TlIn3Cr2O14H6 (R-3m, No. 166) by ML-r2SCAN shifted to the HSE06 gap → optical birefringence (λ → ∞) 0.029